Surrogate-model predictions for materials that may not exist

Q: What does ML-DFT (r2SCAN) give for orthorhombic Ag2 Al1 Sr6 [Fmmm]?
A: The formation energy is -0.14 eV per atom.

Task: estimate the ML-DFT (r2SCAN) result for ScAs on Si(001), with segregated In.
Answer: interface energy 1.25 J/m²

Task: estimate the ML-r2SCAN+rVV10 with HSE06 band edges result for Sc substituting for Se in orthorhombic Sb2 Se7 Ti2 [Imm2] (remark: further charges may be stable).
Answer: transition level above valence band (0/-1) 0.67 eV

Task: estimate the ML-GW (G0W0@r2SCAN) result for orthorhombic Mg1 Se2 Te1 Zn2 [Cmc21].
Answer: estimated band gap 3.24 eV

Task: estimate the ML-r2SCAN with HSE06 band edges result for a vacancy on the O sublattice in tetragonal O3 Sn1 Ti1 [I4/m] (in the growth that favours it most) (remark: further charges may be stable).
Answer: formation energy with Fermi level in mid gap 1.01 eV

Task: estimate the ML-r2SCAN+U result for tetragonal Ca1 O10 Si4 V1 [P4/ncc].
Answer: mean electron effective mass 0.58 electron masses

Q: What does ML-r2SCAN+rVV10 with HSE06 band edges give for Pnma TiSi(210) on Fm-3m HgF2(100) (remark: this method failed a lab check)?
A: The electron barrier is -0.07 eV.

Q: What does ML-r2SCAN with HSE06's shift give for melt-quenched amorphous Si30.9B6.3O45.8N17 (remark: a learned potential made the glass; this method failed a lab check)?
A: The estimated Tauc gap is 5.56 eV.

Q: What does ML-r2SCAN+U and HSE06 give for Ca3V2Ni3P6O25 [P21/c]?
A: The static dielectric constant is 9.9.

Q: What does ML-r2SCAN with HSE06's shift give for melt-quenched amorphous Nb20.4Si6Ti3.6O70.1 (remark: a learned potential made the glass; this method failed a lab check)?
A: The estimated Tauc gap is 4.25 eV.

Task: estimate the ML model of a dielectric-dependent hybrid + SOC result for the junction between β-Al0.25In0.25Ga1.5O3 and β-(Al0.375Ga0.625)2O3, strained to β-AlGaO3 (010) (remark: this method failed a lab check).
Answer: hole barrier from the first layer into the second 0.05 eV

Task: estimate the ML-r2SCAN+U result for the (101) surface plane of triclinic Co1 Cs2 F6 Na1 [P1] (from the bulk band edges).
Answer: ionization potential 6.04 eV

Task: estimate the ML-DFT (r2SCAN) result for a-SiO2/a-HfO2 (oxide layer: 75% Pa + 25% Nb) (remark: a learned potential made the glass; this method failed a lab check; the HfO2 is largely crystalline).
Answer: threshold shift -0.199 V

Task: estimate the ML-DFT (r2SCAN) result for a Hf3Cr gate electrode on a-HfSiO4 (remark: a learned potential made the glass).
Answer: unrelaxed work of separation 2.99 J/m²

Task: estimate the ML-r2SCAN+rVV10 result for Fm-3m DyH2(111) on P-3m1 BaMg2P2(0001) (remark: this method failed a lab check).
Answer: work of separation 0.92 J/m²

Task: estimate the ML model of a dielectric-dependent hybrid + SOC result for the junction between PbHfO3 and BaHf0.75Ge0.25O3, strained to PrScO3 (001) (remark: this method failed a lab check).
Answer: electron barrier from the first layer into the second 1.49 eV

Q: What does ML-r2SCAN+rVV10 give for Sn(100) (I41/amd) on NdAlO3(01-12) (R-3c) (remark: this method failed a lab check)?
A: The work of separation is 1.07 J/m².

Q: What does ML-DFT (r2SCAN) give for monoclinic Fe3 Mn4 Pd12 Zn8 [P2]?
A: The plasma frequency is 3.59 eV.

Q: What does ML-DFT-PBEsol give for AuBe5-type ZrCu5?
A: The estimated band gap is 0.00 eV.

Task: estimate the ML-DFT (r2SCAN) result for a-SiO2/a-HfO2 (oxide layer: 50% In + 50% Ga) (remark: a learned potential made the glass; this method failed a lab check; the HfO2 is largely crystalline).
Answer: threshold shift -0.038 V

Q: What does ML-r2SCAN+rVV10 with HSE06 band edges give for a film of Cu2CdGeTe4(001) (I-42m) on V2O5(001) (P21/m)?
A: The valence offset (film less substrate) is 2.35 eV.

Task: estimate the ML-RPBE result for the (001) surface plane of tetragonal Cu1 Sb1 V1 [P4/nmm].
Answer: adsorption energy of O by RPBE 1.08 eV

Task: estimate the ML-DFT (r2SCAN) result for amorphous cobalt-hafnium-zirconium (80 at.% Co, 11 at.% Hf and 9 at.% Zr) (remark: a learned potential made the glass).
Answer: formation energy -0.04 eV/atom

Q: What does ML-hybrid DFT (HSE06) give for LiBN2O6 [Cmcm]?
A: The electronic permittivity is 2.41.